Estimates for ideal, clean interfaces

We ran estimated r2SCAN+rVV10 on Pt₂Te₃(0001) [R3̄m] grown on ScPt(110) [Pm3̄m] and found that its work of separation is 1.3 J/m².
When Mg(0001)/BaO-terminated BaZrO₃(001) (cubic perovskite structure) is calculated with estimated r2SCAN+rVV10 (remark: this method failed a lab check: a work of adhesion's change between two substrates), the work of separation is 0.6 J/m².
When Mg(0001) [P6₃/mmc] grown on HfPdSn(110) [F4̄3m] is calculated with estimated r2SCAN+rVV10 (remark: this method failed a lab check: work of separation), the work of separation is 2.04 J/m².
We ran estimated r2SCAN+rVV10 on Y₃Ge₅(001) [Fdd2] grown on MgO(100) [Fm3̄m] (remark: this method failed a lab check: work of separation) and found that its work of separation is 0.72 J/m².
We ran estimated r2SCAN+rVV10 on Cr(111) [Im3̄m] grown on Cu(111) [Fm3̄m] and found that its work of separation is 2.96 J/m².
We ran estimated r2SCAN+rVV10 on CuAl₂(110) [I4/mcm] grown on As₂Te₃(001) [C2/m] (remark: this method failed a lab check: work of separation) and found that its work of separation is 0.92 J/m².
We ran estimated r2SCAN+rVV10 on Cu(111)/WSi₂(101) (molybdenum disilicide structure) (remark: this method has passed no lab check, and failed one on pairs that react) and found that its work of separation is 3.38 J/m².
We ran estimated r2SCAN+rVV10 on Sr₃GaN₃(101̄1) [P6₃/m] grown on DyCl₃(010) [Cmcm] and found that its work of separation is 0.5 J/m².
We ran estimated r2SCAN+rVV10 on TmAu(110) [Pm3̄m] grown on Sc₃InN(110) [Pm3̄m] and found that its work of separation is 2.16 J/m².
When TiSi₂(010) [Fddd] grown on NbTe₄(111) [P4/mcc] is calculated with estimated r2SCAN+rVV10, the work of separation is 1.54 J/m².
We ran estimated r2SCAN+rVV10 on Sc₂C(0001) [P3̄m1] grown on Nb₂Se(001) [C2/m] and found that its work of separation is 2.09 J/m².
We ran estimated r2SCAN+rVV10 on AgYTe₂(001) [P4̄2₁m] grown on BaS₃(001) [P4̄2₁m] and found that its work of separation is 0.87 J/m².
We ran estimated r2SCAN+rVV10 on IrF₃(011̄2) [R3̄c] grown on InNbO₄(010) [P2/c] and found that its work of separation is 1.67 J/m².
We ran estimated r2SCAN+rVV10 on CoSn₂(100) [I4/mcm] grown on Ti₈C₅(0001) [R3̄m] and found that its work of separation is 3.02 J/m².
When Pt₂Si₃(0001) [P6₃/mmc] grown on Ba₃Nb₂O₈(0001) [R3̄m] is calculated with estimated r2SCAN+rVV10 (remark: this method failed a lab check: work of separation), the work of separation is 0.47 J/m².
When B₆As(011̄2) [R3̄m] grown on La₂O₂S(0001) [P3̄m1] is calculated with estimated r2SCAN+rVV10, the work of separation is 1.62 J/m².
We ran estimated r2SCAN+rVV10 on LaZn₅(0001) [P6/mmm] grown on BaCO₃(001) [Pnma] (remark: this method failed a lab check: work of separation) and found that its work of separation is 0.65 J/m².
When MnIr(112) [P4/mmm] grown on MoSi₂(001) [I4/mmm] is calculated with estimated r2SCAN+rVV10, the work of separation is 3.95 J/m².
We ran estimated r2SCAN+rVV10 on PtGe(001) [Pnma] grown on HfMo₂(100) [Fd3̄m] and found that its work of separation is 4.04 J/m².
We ran estimated r2SCAN+rVV10 on Pt₆Si₅(001) [P2₁/m] grown on LiI(111) [Fm3̄m] (remark: this method failed a lab check: work of separation) and found that its work of separation is 0.63 J/m².
When Sn(100) [I4₁/amd] grown on MgWO₄(010) [P2/c] is calculated with estimated r2SCAN+rVV10 (remark: this method failed a lab check: work of separation), the work of separation is 0.31 J/m².
We ran estimated r2SCAN+rVV10 on Mo(100) [Im3̄m] grown on PbS(100) [Fm3̄m] (remark: this method failed a lab check: work of separation) and found that its work of separation is 2.88 J/m².
We ran estimated r2SCAN+rVV10 on Ti(101̄1) [P6₃/mmc] grown on PrB₆(111) [Pm3̄m] and found that its work of separation is 3.9 J/m².
We ran estimated r2SCAN+rVV10 on Y₄C₅(010) [Pbam] grown on WN(0001) [P6̄m2] and found that its work of separation is 4.03 J/m².